Estimated by a model fitted to DFT

We ran ML-HSE06 on Fe at an interstitial site adjacent to a substitutional N dopant (Fe_i–N_C) in carbon (C) [#227] and found that its binding energy (positive if they attract) (between neutral defects) is 2.81 eV. We ran estimated HSE06 on migration of the C interstitial in zirconium orthosilicate (ZrSiO4) [#141] (zircon-type, neutral charge state) and found that its migration barrier is 1.47 eV. We ran ML-predicted HSE06 on N at an interstitial site adjacent to Mg substituting for Ga (N_i–Mg_Ga) in β-gallia and found that its binding energy (positive if they attract) (Mg_Ga(-1) + N_i(0) → Mg_Ga–N_i(-1)) is 0.2 eV. When C on Ti's site next to Sr on O's site in tetragonal SrTiO3 [I4/mcm] is calculated with estimated HSE06 (remark: shallow levels aren't counted), the transition level above valence band (+6/+4) is 0.95 eV. When an O vacancy adjacent to Sc substituting for Si (VO–ScSi) in hafnon (hafnium orthosilicate) is calculated with estimated HSE06, the binding energy (positive if they attract) (Fermi level at the valence band's top) is 1.08 eV. We ran estimated r²SCAN on N migration by the interstitial mechanism in SnO2 [P42/mnm] (rutile, charge -1) and found that its migration barrier is 1.54 eV. When Cr at an interstitial site adjacent to a substitutional As dopant (Cr_i–As_Si) in elemental silicon (Si) is calculated with ML-HSE06, the binding energy (positive if they attract) (As_Si(+1) + Cr_i(0) + e⁻ → As_Si–Cr_i(0)) is 0.16 eV. We ran ML-HSE06 on Hf substituting for Al adjacent to Cl substituting for N (HfAl–ClN) in aluminium nitride (AlN) (remark: shallow levels aren't counted) and found that its transition level above valence band (0/-1) is 5.37 eV. When P substituting for Si adjacent to Li substituting for Si (PSi–LiSi) in α-quartz silicon dioxide [#154] is calculated with ML-HSE06, the binding energy (positive if they attract) (Li_Si(-2) + P_Si(+1) → Li_Si–P_Si(-1)) is 2.68 eV. When H at an interstitial site adjacent to Cu at an interstitial site (H_i–Cu_i) in m-hafnium dioxide is calculated with surrogate HSE06 (remark: shallow levels aren't counted), the transition level above valence band (+3/+2) is 2.06 eV. When Zr substituting for Mo adjacent to Ga substituting for Mo (ZrMo–GaMo) in 2H-molybdenum(IV) sulfide is calculated with ML-predicted HSE06 (remark: shallow levels aren't counted), the transition level above valence band (-2/-3) is 1.15 eV. When V_Y-mediated Zr_Y diffusion in yttrium oxide fluoride (YOF) [#166] (rhombohedral, 2- charge state) is calculated with ML-estimated HSE06, the migration barrier is 3.24 eV. We ran surrogate HSE06 on Li on Si's site next to Te on O's site in Si2N2O [Cmc21] (remark: shallow levels aren't counted) and found that its transition level below conduction band (0/-1) is 4.34 eV. We ran surrogate HSE06 on Si substituting for Sc adjacent to In substituting for Sc (SiSc–InSc) in cubic scandium(III) oxide [#206] and found that its binding energy (positive if they attract) (between neutral defects) is 0.22 eV. We ran ML-HSE06 on Sc substituting for Si adjacent to Be substituting for C (ScSi–BeC) in 4H-carborundum [#186] and found that its binding energy (positive if they attract) (Be_C(0) + Sc_Si(0) → Be_C–Sc_Si(0)) is 1.71 eV. We ran ML-estimated HSE06 on Y substituting for Ga adjacent to S substituting for N (YGa–SN) in gallium(III) nitride (GaN) and found that its binding energy (positive if they attract) (between neutral defects) is -0.15 eV.